Values estimated by a neural network for known or invented materials (not first-principles results):

Al₂MgLa₄ [R3̄m]
functional: ML-r²SCAN
ε_2 at 0.5 eV excluding the intraband (Drude) term: 46

Ag₆Cu₁₈ScBa₂ [P4/mmm]
functional: ML-r²SCAN
ε_2 at 0.5 eV excluding the intraband (Drude) term: 120

Ti2CoAl [P4/mmm]
functional: ML-r²SCAN
ε_2 at 0.5 eV excluding the intraband (Drude) term: 46

Sn₂FeHf [Immm]
functional: ML-r²SCAN
ε_2 at 0.5 eV excluding the intraband (Drude) term: 55

YPS [P4/nmm]
functional: ML-r²SCAN
ε_2 at 0.5 eV excluding the intraband (Drude) term: 2.55

Ni₂Mo₃V [P4̄n2]
functional: ML-r²SCAN
ε_2 at 0.5 eV excluding the intraband (Drude) term: 117

Au₂RhPt₂Ag₂Zn₆ [C2/m]
functional: ML-r²SCAN
ε_2 at 0.5 eV excluding the intraband (Drude) term: 90

Pd₂Bi₂Mn₃Se₅ [P4̄3m]
functional: ML-r2SCAN+rVV10
ε_2 at 0.5 eV excluding the intraband (Drude) term: 27.4